formula, functional, remark, hole barrier from Al0.5Ga0.5As0.75P0.25 into In0.125Al0.875As [eV]
Al0.5Ga0.5As0.75P0.25/In0.125Al0.875As on In0.125Ga0.875Sb(001), ML-HSE06 + spin-orbit coupling, this method failed a lab check, 0.2